Rough figures, taken from calculations and perturbed at random

At the approximate r2SCAN level, Ru_int(+1) in SnO (tetragonal, unpaired electrons: 1) (remark: The search reached its limit of time before it had tried every likely hop, so a lower path is likelier than usual) shows an energy barrier for diffusion (excluding formation) (within the (0 0 1) plane) of 0.72 eV.
According to approximate r2SCAN, interstitial Na in the +1 charge state in HfZrO4 (ordered ferroelectric) has a long-range migration barrier (along [1 0 0]) of 1.87 eV.
According to approximate r2SCAN, Mg on interstitial sites carrying total charge +2 in bulk hexagonal BN has a kinetic barrier to long-range diffusion (within the (0 0 1) plane) of 0.82 eV.
At the approximate r2SCAN level, the interstitial Ag atom in the +1 charge state in monoclinic ZrO2 shows a hopping barrier for long-range diffusion (in all three dimensions) of 2.33 eV.
According to approximate r2SCAN, the 0 state of He atom at an interstitial site in HfO2 in P21/c (monoclinic) has a diffusion barrier (within the (1 0 0) plane) of 2.04 eV.
According to approximate r2SCAN, Ta(i) carrying total charge +5 in SrTiO3 (tetragonal) has a migration barrier (in all three dimensions) of 3.26 eV.
According to approximate r2SCAN, H migration by the interstitial mechanism in WS2 in P63/mmc (bulk 2H, charge -1) (remark: r2SCAN's barrier changed by -0.10 eV from the smaller supercell to the larger, so it may not be converged in the cell's size) has a kinetic barrier to long-range diffusion (within the (0 0 1) plane) of 0.32 eV.
According to approximate HSE06, Ca hopping via vacancies in GaP in F-43m (zinc-blende, on Ga's site, paired with a vacancy of Ga, charge -4) (remark: The guest and the vacancy have formal charges of one sign, so they may repel, and be kept together only by the definition; The r2SCAN search in 216 sites also met a path whose top is at only about 1.9 eV) has a hopping barrier for long-range diffusion (in all three dimensions) of 2.27 eV.